Approximate values: calculated results with some random noise added.

Within approximate DFT-r2SCAN, the energy to transfer the dopant from the In0.5Ga0.5P interior to the interface for Zn in place of Al, Ga or In at the interface of In0.5Al0.5P on In0.5Ga0.5P(001) (0.78×10¹⁴ per cm²) comes to 0.1 eV.
The table lists the approximate DFT-r2SCAN energy to transfer the dopant from the In0.5Ga0.5P interior to the interface for B in place of Al, Ga or In at the interface of In0.5Al0.5P on In0.5Ga0.5P(001) (0.78×10¹⁴ per cm²) as about 0.02 eV.
For Bi in place of Ge or Si at the interface of Ge on Si(111) (1.95×10¹⁴ per cm²), the energy of segregation from the germanium interior to the interface at the approximate DFT-r2SCAN level of theory is about -0.2 eV.
Based on approximate DFT-r2SCAN, the energy to transfer the dopant from the GaN interior to the interface for antimony substituted for nitrogen at the interface of Al0.25Ga0.75N grown on GaN(0001) (2.85×10¹⁴ atoms/cm²) is estimated at about -0.1 eV.
Approximate DFT-r2SCAN energy to transfer the dopant from the Si0.75Ge0.25 interior to the interface for Li as an interstitial at the interface of Si0.75Ge0.25 on Si(110) (1.19×10¹⁴ per cm²) (remark: the alloy is an ordered stand-in): 0.08 eV.
For S in place of As or P at the interface of In0.5Ga0.5As on InP(001) (0.72×10¹⁴ per cm²), approximate DFT-r2SCAN gives the energy to transfer the dopant from the In0.5Ga0.5As interior to the interface as -0.12 eV.
